ML-r2SCAN gives a (001)-oriented surface of LiLa3Ge3 (C2, No. 5) a surface energy σ of 0.80 J/m².

ML-HSE06 gives Ca3WO5 (P21/c) a predicted bandgap of 1.36 eV.